Surrogate-model predictions

The Cu_i-H_i pair in rutile TiO2 was studied in ML-HSE06, where its neutral complex dissociation energy equals 0.16 eV.

Within surrogate HSE06, Mo on Ga's site next to Ni on Ga's site in β-Ga2O3 in C2/m is found to have an energy lowering upon pairing, Mo_Ga(+1) + Ni_Ga(-1) → Mo_Ga–Ni_Ga(0) of 0.44 eV.

A complex of a copper interstitial and a fluorine interstitial in theta-Al2O3 was studied in estimated HSE06, where its binding energy (positive if they attract) (Cu_i(+2) + F_i(0) → Cu_i–F_i(+2)) equals 0.98 eV.

Within surrogate HSE06, a complex of substitutional boron on the zinc sublattice and indium substituting for zinc in wurtzite ZnO is found to have a E_B (neutral) of -0.36 eV.

A vacancy left by a missing Ga atom and the Fe_Ga substitutional defect side by side in zinc-blende GaAs in F-43m was studied in ML-estimated HSE06, where its pair binding energy at total charge -1 equals 0.21 eV.

The nearest-neighbour pair of the Be interstitial and the Nb_Si substitutional defect in Si2N2O in Cmc21 was studied in ML-predicted HSE06, where its energy released by the reaction Nb_Si(-1) + Be_i(0) → Nb_Si–Be_i(-1) equals 0.84 eV.

Within ML-estimated HSE06, a complex of a Cu_i interstitial and an extra, interstitial K atom in diamond is found to have an energy released by the reaction Cu_i(0) + K_i(+1) → Cu_i–K_i(+1) of 0.71 eV.

Within ML-predicted HSE06, a gallium vacancy beside yttrium in place of one gallium atom in wurtzite GaN in P63mc is found to have a binding energy (positive if they attract) (Y_Ga(0) + v_Ga(-2) → Y_Ga–v_Ga(-2)) of 0.55 eV.

Substitutional In on the Hf site and Cu at a site normally held by Hf on neighbouring sites in monoclinic HfO2 in P21/c was studied in estimated HSE06, where its binding energy (positive if they attract) (between neutral defects) equals 0.98 eV.

Within estimated HSE06, Zn on the Ge site beside Ge on the O site in α-quartz GeO2 is found to have an energy released by the reaction Ge_O(+2) + Zn_Ge(0) → Ge_O–Zn_Ge(+2) of 5.92 eV.

A nearest-neighbor pair of interstitial nickel and a sodium atom at an interstitial site in 3C-SiC was studied in ML-predicted HSE06, where its complex binding energy for total charge +1 equals 0.24 eV.

Within estimated HSE06, an extra, interstitial Cu atom beside a Si atom occupying a B site in hexagonal BN is found to have a binding energy (positive if they attract) (Si_B(0) + Cu_i(+1) → Si_B–Cu_i(+1)) of 0.67 eV.